# Learned estimates of DFT results for possibly hypothetical materials

With ML-r2SCAN+rVV10, we obtain for Fr<sub>2</sub>TeBr<sub>4</sub>Cl<sub>2</sub> (F222, No. 22) a cell volume per atom of 36.5 Å³/atom.